ML estimates (not first-principles results):

Calculations on KNaLa2Nb4O14 in P-1 with ML-HSE yield a static dielectric constant of 30.9.
With ML-r²SCAN+rVV10, we obtain for orthorhombic Ti6Ge5(110) on rhombohedral Ge4As2Te7(0001) (remark: this method failed a lab check) a work of separation of 1.30 J/m².
With ML-r²SCAN+rVV10, we obtain for Ca2Bi12Se21 in R-3 a plasma frequency of 0.98 eV.
With ML-r²SCAN, we obtain for a neutral vacant rhodium site in As3Rh5Si2Ta4Zr6 in P4mm, tetragonal (Rh-rich) a formation energy of 1.80 eV.
Calculations on amorphous Si0.52Y0.48O1.76 with ML-r²SCAN+rVV10 (remark: a learned potential made the glass) yield a density of 3.86 g/cm³.
With ML-HSE, we obtain for Al3Ce2Eu2Ga3O14 in P-6m2, hexagonal an estimated band gap of 1.40 eV.
With ML-r²SCAN, we obtain for SrRu in contact with Al2O3 (remark: a learned potential made the glass) a unrelaxed work of separation of 1.97 J/m².
With ML-r²SCAN+U, we obtain for O6PdPtTi in P-31c, trigonal an electron effective mass of 1.34 m_e.